Estimated by a model fitted to DFT

formula & method & remark & work per unit area to separate the interface into two free surfaces [J/m²] \\
\hline
Cmcm nickel monoboride (110)/P4/nmm calcium hydride chloride (001) stack & estimated r²SCAN+rVV10 & this method failed a lab check: work of separation & 0.61 \\